Learned estimates of DFT results for real and hypothetical materials.

Nb on Zr's site in BaZrO3 (space group Pm-3m) was studied in ML-DD-RSH-CAM (remark: further charges may be stable), where its charge-state transition level (+/0) referenced to the VBM equals 4.4 eV.

orthorhombic Sc5Y3O12 (space group #24) was studied in ML-r²SCAN, where its ε(0) equals 15.

Within ML-r²SCAN, orthorhombic Y5NbRu6 (space group #71) is found to have a predicted bandgap of 0.0 eV.

Si18.1La16.6Zr1.4O63.9 glass was studied in ML-r²SCAN (remark: a learned potential made the glass), where its dielectric constant κ (static) equals 14.